La₅Zn₃ [P6₃/mcm] | ML-r2SCAN meta-GGA | average linear thermal expansion coefficient at 300 K: 13.7 ppm/K
Pm3̄m SmRh (100)/R3̄ BaSnF₆ (011̄2) interface | ML-r2SCAN+rVV10 with HSE06 band edges (remark: this method failed a lab check; 4f levels left out) | n-type Schottky barrier height: 0.57 eV
Al (001)–ZrSiO₄ (100) (zircon type) interface | ML-r2SCAN+rVV10 with HSE06 band edges | n-type Schottky barrier height: 1.48 eV
Co3Ga [P63/mmc], (11-20) surface | ML-r2SCAN meta-GGA | specific surface energy: 1.81 J m⁻²
LaCo2Al10 [Cmcm], (111) surface | ML-r2SCAN meta-GGA | E_vac − E_F: 3.97 eV
GaLa₆Ni [Cmmm] | ML-r2SCAN meta-GGA | shear modulus: 14.7 GPa
AlBN₂ [P3m1], nitrogen-on-boron antisite, in the growth environment that most promotes this defect | ML-r2SCAN with HSE06 band edges (remark: further charges may be stable) | formation energy with the Fermi level at midgap: 7.23 eV
P6₃/mmc WB₂ (0001)/Fd3̄m ZnAl₂O₄ (100) interface | ML-r2SCAN+rVV10 with HSE06 band edges (remark: this method failed a lab check) | n-type Schottky barrier height: 2.29 eV